Approximate values: calculated results with some random noise added.

For reference, the approximate r2SCAN vacancy formation energy (E_vf) for V_Cu-mediated Ga_Cu diffusion in fcc Cu is 1.0 eV.
What does approximate HSE06 give for the (2+/0) charge transition level below the CBM of the F_O–H_i complex in HfO2 (#29)? about 1.92 eV.
Evaluating the ΔE relative to the closest pair (lowest found, q = -2, d = 3.64 Å) for the N_O–Na_Mg complex in MgO (#225) with approximate r2SCAN gives -0.75 eV.
Entry for the Al_Zr–C_O complex in HfZrO4 (#7, compositionally ordered alloy): approximate HSE06 metastable (2-/3-) charge transition level below the CBM = about 2.57 eV.
Estimated pair binding energy (neutral pair from neutral constituents, positive means attraction) for the F_O–Si_Hf complex in m-HfO2 (approximate HSE06): about 1.6 eV.
In approximate HSE06 + spin-orbit coupling, the valence-band edge of In0.4375Al0.5625Sb above that of Al0.6875Ga0.3125Sb associated with the InAlSb (In content 43.75%)–AlGaSb (Al content 68.75%) heterointerface, coherently strained to (001)-oriented GaSb is 0.23 eV.
The predicted unrelaxed W_sep for SiO2 with a Sr3Tc overlayer (remark: a learned potential made the glass), using approximate r2SCAN, is 2.8 J m-2.
Note on a Zr_Al center in wurtzite AlN: (+/0) charge transition level above the VBM with approximate HSE06 is 4.4 eV.
What does approximate r2SCAN give for the migration barrier in all three dimensions of V_Ta-mediated Pt_Ta diffusion in rock-salt TaC (remark: The search reached its limit of time before it had tried every likely hop, so a lower path is likelier than usual; The lowest form has the vacancy as far from the guest as the definition allows, so they may repel, and be kept together only by the definition)? about 4.08 eV.
[approximate r2SCAN] The E_m in the (1 0 0) plane (upper bound) for V_Zr-mediated La_Zr diffusion in monoclinic ZrO2 (net charge -5) is 3.31 eV.
If approximate r2SCAN+rVV10 with HSE06 band edges is used for monolayer Sb2Te3 stacked on monolayer MgPSe3 (remark: this method failed a lab check: barrier for holes), the resulting valence-band edge of MgPSe3 above that of Sb2Te3 is -1.3 eV.
This section concerns the Ti_Hf–V_O complex in hafnon (HfSiO4), whose (+/0) charge transition level above the VBM in approximate HSE06 is 3.66 eV.
Applied to zinc replacing germanium or silicon at the interface between the Ge layer and the Si0.25Ge0.75(001) substrate (at a coverage of 1.59 × 10¹⁴ atoms cm⁻²) (remark: the alloy is an ordered stand-in), approximate HSE06 gives the partition energy ΔE (in Ge − in Si0.25Ge0.75) as about -0.3 eV.
The approximate r2SCAN result for the GB segregation energy at the energetically preferred site of the Bi impurity in Ta at T = 700 K is about -0.65 eV.
The short answer is that the approximate PBE0 pair binding energy ((Si_Zn–V_Zn) (q = +2) formed from Si_Zn (q = +2) + V_Zn (q = 0), positive means attraction) for the Si_Zn–V_Zn complex in wurtzite ZnO is about 0.98 eV.
The E_seg (relative to bulk Si0.5Ge0.5) for Se substituting for Ge or Si at the interface between Si0.5Ge0.5 and the Ge(001) substrate (at a coverage of 1.55 × 10¹⁴ atoms cm⁻²) (remark: the alloy is an ordered stand-in), according to approximate r2SCAN, is about 0.08 eV.
In the case of the Si(001)–ScSi interface, with segregated La (remark: this method failed its lab check), the φ_Bp from approximate r2SCAN with HSE06 band edges is about 0.58 eV.
